Rough figures, taken from calculations and perturbed at random

## Au, diffusion of interstitial H
approximate r2SCAN results
migration barrier in all three dimensions: 0.21 eV

## AlAs, diffusion of interstitial O, 2- charge state
approximate r2SCAN results
migration barrier in all three dimensions: 2.31 eV

## monoclinic HfO2 (P2_1/c), complex formed by F at the O position and Nb at the Hf position
approximate HSE06 results
(2+/+) level relative to the valence band maximum: 3.14 eV

## HfSiO4 (I41/amd), P on Si's site next to a vacancy of O
approximate HSE06 results
(+/-) level's depth below the conduction band minimum: 1.32 eV

## α-quartz GeO2 (P3_121), diffusion of the F_{O}-V_{O} complex, 1+ charge state
approximate r2SCAN results
migration barrier in all three dimensions: 3.44 eV

## GaAs, complex formed by an As antisite on the Ga site and an As antisite on the Ga site
approximate HSE06 results
remark: the host may rearrange around As_Ga–As_Ga(0)
binding energy of the complex (neutral pair from neutral constituents, positive means attraction): 0.19 eV

## 4H-SiC (P6_3mc), complex formed by As at the Si position and a native C interstitial
approximate HSE06 results
binding energy of the complex (As_{Si}⁺ + C_{i}⁰ → (As_{Si}–C_{i})⁺, positive means attraction): -0.19 eV

## beta-Ga2O3, S at the O position
approximate HSE06 results
remark: S_O(+4) may not be converged; the host may rearrange around S_O(+4)
(4+/2+) level relative to the valence band maximum: 1.06 eV

## alpha-Al2O3 (R-3c), La on Al's site next to Zr on Al's site
approximate HSE06 results
remark: some electrons of La_Al–Zr_Al(-2) may be the host's own
binding energy of the complex (La_{Al}⁰ + Zr_{Al}⁻ + e⁻ → (La_{Al}–Zr_{Al})²⁻, positive means attraction): 0.42 eV

## Si, complex formed by Ge at a substitutional site and a C interstitial
approximate HSE06 results
binding energy of the complex (neutral pair from neutral constituents, positive means attraction): -0.16 eV

## InGaAs2 (P-4m2), Cl migration by the interstitial mechanism, ordered zinc-blende, charge +1
approximate r2SCAN results
E_m in the (0 0 1) plane: 0.81 eV

## bixbyite In2O3, complex formed by Zr at the In position and an O vacancy
approximate HSE06 results
(2+/+) level relative to the valence band maximum: 2.44 eV

## ordered Hf0.5Zr0.5O2 (Pc), complex formed by N at the O position and Ta at the Hf position, an ordered alloy
approximate HSE06 results
binding energy of the complex (N_{O}⁻ + Ta_{Hf}⁺ → (N_{O}–Ta_{Hf})⁰, positive means attraction): 0.72 eV

## alpha-quartz SiO2 (P3221), Zr on Si's site next to interstitial O
approximate HSE06 results
binding energy of the complex (Zr_{Si}⁰ + O_{i}²⁻ → (Zr_{Si}–O_{i})²⁻, positive means attraction): 1.13 eV

## ZnO, complex formed by N at the O position and a Li interstitial
approximate HSE06 results
remark: N_O–Li_i(+4) may not be converged
(4+/+) level relative to the valence band maximum: -0.11 eV

## sinoite (Si2N2O), complex formed by F at the O position and an O antisite on the N site
approximate HSE06 results
binding energy of the complex (F_{O}⁺ + O_{N}⁺ → (F_{O}–O_{N})²⁺, positive means attraction): -0.72 eV

## diamond-cubic Ge (Fd-3m), In on Ge's site next to N on Ge's site
approximate HSE06 results
binding energy of the complex (neutral pair from neutral constituents, positive means attraction): 1.48 eV

## cubic diamond (C), complex formed by As at a substitutional site and As at a substitutional site
approximate HSE06 results
remark: As_C–As_C(0) has rearranged away from the named sites; the host may rearrange around As_C–As_C(0); As_C–As_C(0) may not be converged
binding energy of the complex (As_{C}⁰ + As_{C}⁰ → (As_{C}–As_{C})⁰, positive means attraction): 0.85 eV

## zinc-blende Si0.5Ge0.5, complex formed by Sb at the Si position and a H interstitial, an ordered alloy
approximate HSE06 results
remark: Sb_Si–H_i(0) can rearrange into a lower defect; Sb_Si–H_i can rearrange into a lower defect
binding energy of the complex (Fermi level in the middle of the gap, positive means attraction): 0.17 eV

## AlN, complex formed by Ca at the Al position and S at the N position
approximate HSE06 results
remark: at or just beyond a band edge in HSE06
(0/-) level relative to the valence band maximum: 5.04 eV

## hexagonal La2O3 (P-3m1), Hf on La's site next to N on O's site
approximate HSE06 results
remark: Hf_La–N_O(+5) may not be converged
(5+/3+) level relative to the valence band maximum: 1.42 eV

## wurtzite GaN (P63mc), As on N's site next to Ca on Ga's site
approximate HSE06 results
remark: As_N–Ca_Ga can rearrange into a lower defect
(3+/2+) level relative to the valence band maximum: 0.41 eV

## bixbyite Sc2O3 (Ia-3), diffusion of the B_{Sc}-V_{Sc} complex, 3- charge state
approximate r2SCAN results
migration barrier in all three dimensions: 3.12 eV

## InGaZnO4 (P2/m), complex formed by N at the O position and a F interstitial, an ordered alloy
approximate HSE06 results
remark: N_O–F_i(+1) can rearrange into a lower defect; the host may rearrange around N_O–F_i(+1); N_O–F_i(0) can rearrange into a lower defect; the host may rearrange around N_O–F_i(0); N_O–F_i can rearrange into a lower defect
(+/0) level's depth below the conduction band minimum: 1.49 eV

## MgO, complex formed by F at the O position and an O vacancy
approximate HSE06 results
binding energy of the complex (Fermi level at the conduction band minimum, positive means attraction): 0.04 eV

## tetragonal SrTiO3 (I4/mcm), Na on Sr's site next to Na on Sr's site
approximate HSE06 results
remark: sensitive to the host's soft mode; the perfect host can distort, which the reference lacks; the host may rearrange around Na_Sr–Na_Sr(0)
binding energy of the complex (neutral pair from neutral constituents, positive means attraction): 0.62 eV

## m-ZrO2, complex formed by C at the O position and Sc at the Zr position
approximate HSE06 results
(+/3-) level relative to the valence band maximum: 2.79 eV

## zinc-blende ZnS (F-43m), sulfur–zinc divacancy
approximate HSE06 results
binding energy of the complex (V_{S}²⁺ + V_{Zn}²⁻ → (V_{S}–V_{Zn})⁰, positive means attraction): 2.85 eV

## wurtzite BeO (P6_3mc), diffusion of interstitial Zn, 2+ charge state
approximate r2SCAN results
E_m in the (0 0 1) plane: 0.98 eV

## h-BN (P63/mmc), Al on B's site next to Al on B's site
approximate HSE06 results
remark: Al_B–Al_B(0) has rearranged away from the named sites
binding energy of the complex (neutral pair from neutral constituents, positive means attraction): 0.61 eV